Predictions of a model fitted to DFT for known or invented materials (not calculations):

Within ML-r2SCAN, amorphous Zr0.73La0.04Te0.23 (remark: a learned potential made the glass; the modulus is about 15% above a fully relaxed glass's) is found to have a Young's modulus of 72 GPa.

Within an ML model of the study of adsorption in HSE06+D4 (starting from r2SCAN's structures), the (110) surface of GdVO4 (I41/amd) is found to have an adsorption energy of H by HSE06+D4 of -0.13 eV.

amorphous Sr93Hf7 oxide was studied in ML-r2SCAN+rVV10 (remark: a learned potential made the glass), where its formation energy equals -2.99 eV/atom.

The (21-30) facet of Mg-Au-Al compound Mg3Au3Al2 (P6_3/mcm) was studied in ML-r2SCAN, where its work function equals 4.06 eV.

The (001) facet of lanthanum ruthenium germanide (LaRuGe) (P4/nmm) was studied in ML-r2SCAN+rVV10, where its work function equals 2.32 eV.

Within ML-r2SCAN, gadolinium osmium antimonide (GdOs4Sb12) (Im-3) is found to have a plasma frequency of 1.95 eV.

Within ML-r2SCAN+rVV10 with HSE06 band edges, 1L GaS in contact with Ir(110) (remark: this method failed a lab check) is found to have an electron barrier of 0.93 eV.

Within ML-r2SCAN, quasi-harmonic to first order, titanium niobium gallium nitride (TiNbGaN) (P6_3mc) is found to have a mean linear thermal expansion at 300 K by r2SCAN of 7.7 10⁻⁶/K.

Within ML-r2SCAN+rVV10, amorphous silicon-boron-hydrogen (36 at.% Si, 52 at.% B and 12 at.% H, 2.183 g/cm3) (remark: a learned potential made the glass) is found to have a Young's modulus of 145 GPa.

Within ML-DD-RSH-CAM, H vacancy in B2H6 (P21/c) (remark: further charges may be stable) is found to have a transition level above valence band (+1/0) of 4.70 eV.

Rb2Zn2P3 (Cmcm) was studied in ML-r2SCAN, where its plasma frequency equals 1.82 eV.

francium potassium tantalum telluride (Fr2KTaTe4) (I-42m) was studied in ML-HSE06, where its estimated band gap equals 2.08 eV.

CsYGeS3 (P2_1/m) was studied in ML-r2SCAN+rVV10, where its hole mass equals 1.12 m_e.

Within ML-r2SCAN+rVV10, Pt3Sn(111) on HfSi(210) (FeB type) (remark: this method failed a lab check) is found to have a work of separation of 3.48 J/m².

the BaSnO3–SrZrO3 heterointerface, strained to BaHf0.75Ti0.25O3 (001) was studied in an ML model of a dielectric-dependent hybrid + spin-orbit coupling (remark: this method failed a lab check), where its electron barrier from the first layer into the second equals 2.85 eV.

Within ML-r2SCAN, the Hf-Ta-Cu compound HfTa4Cu5 (P4/mmm) is found to have a plasma frequency of 4.94 eV.